README: all listed values are machine-learned estimates of what the stated method would give and should not be cited as calculations or measurements. Some random noise has been added.

For a system consisting of LaScO3(100) (orthorhombic perovskite structure) coated with Co(0001), with F at an areal density of 13.9 nm^-2 at the boundary (remark: not checked against measurements), the estimated r2SCAN relaxed adhesion energy (work per area to split the interface, minimized over which surface keeps the impurity) is 1.3 J/m².
We consider Au(111) on NaF(001) (rock salt structure) with H impurities at 4.8e14 cm⁻² trapped beneath the film (remark: not checked against measurements), for which the estimated r2SCAN relaxed work of separation (impurity left on the energetically preferred surface) is 0.2 J/m2.
The estimated r2SCAN+rVV10 functional places the relaxed work of separation for the Pt(001)-on-TiO2(100) (rutile structure) interface carrying 7.4 atoms of O per square nanometre (remark: this method failed a lab check: a work of adhesion's change between two substrates) at 0.5 J/m2.
Entry for Cr(110) bonded to TiB(210) (FeB structure) with O at an areal density of 5.1 nm^-2 in between (remark: this method has passed no lab check, and failed one on pairs that react): estimated r2SCAN+rVV10 relaxed adhesion energy (work per area to split the interface, minimized over which surface keeps the impurity) = 3.1 J/m².
Turning to the interface between Al3Sc(111) and rutile-type MgF2(110) containing 2.5 atoms of O per square nanometre (remark: this method failed a lab check: a work of adhesion's change between two substrates), the estimated r2SCAN+rVV10 relaxed adhesion energy (work per area to split the interface, minimized over which surface keeps the impurity) amounts to about 0.6 J/m².
For the Al3Sc(111)/TiSi2(111) (C49 structure) interface after the addition of 0.19 ML of C (remark: not checked against measurements), the interfacial work of separation at the estimated r2SCAN level of theory is 2.11 J/m2.
